Surrogate-model predictions

| Formula | Space group | System | Theory | Remark | Result |
|---|---|---|---|---|---|
| 4H-SiC | - | nearest-neighbour configuration of the Mg_C substitutional defect and interstitial Co | estimated HSE06 | shallow levels aren't counted | +2/+1 ionization level above the VBM 0.5 eV |
| HfO2 | P21/c | +3 state of Br(i), monoclinic | ML-estimated r2SCAN | - | kinetic barrier to long-range diffusion 2.32 eV |